Estimates, from a fitted model

# ML-estimated fundamental band gap [electron volts]; ML-estimated formation enthalpy per atom [eV per atom]
GeZrTe3, 0.42 -0.68
Bi2Te1.9Se1.1, 0.26 -0.21
Ba1.5Ca1.5Bi2O6, 3.0 -2.30
Rb0.54K0.46Cl, 8.2 -2.25
Rb2Ga2SnS6, 2.7 -1.07
cadmium manganite (CdMn2O4), 1.9 -1.86
BeCr3I11, 1.3 -0.56
Pb0.4Ca0.3Sr0.276Ba0.024WO4, 3.9 -2.43
PbS0.54Se0.46, 0.29 -0.50
CuSi2PbO6, 3.0 -2.30
Sr2HgSe3, 2.0 -1.57
SrTiAg2S4, 1.6 -1.16
Sc0.7Ga0.3NO0.05, 2.6 -1.67
Si0.23Ge0.77, 0.9 -0.04
Sr1.6Cd0.4MgMoO6 (I4/m, tetragonal), 2.8 -2.70
CsInSi2S6, 3.2 -1.02
Ba1.94Zn0.06YInSe5, 2.3 -1.82
ZnIn2O4, 3.1 -1.89
Nd2Mo3O12, 3.7 -2.61
InAlMg2O5, 4.7 -2.84
Ti0.94Mg0.06O2, 3.2 -3.26
CdAg4I6, 2.7 -0.42
Zn2GeSiAs4, 1.5 -0.23
BaSn0.91Fe0.09O3 (Pm-3m, cubic), 2.8 -2.55
CdIn2PbS5, 1.8 -0.68
Na3VSe4, 1.7 -1.00
Al0.98In0.02As, 2.2 -0.58
Cr2CuBi8Br4O14, 1.6 -1.41
Dy3PN4O (I4/mcm, tetragonal), 3.0 -2.05
NbS3.9O0.1, 1.4 -0.74
NaIn0.95Fe0.05O2, 3.2 -1.90
Cs2DyLiBr6, 5.7 -2.16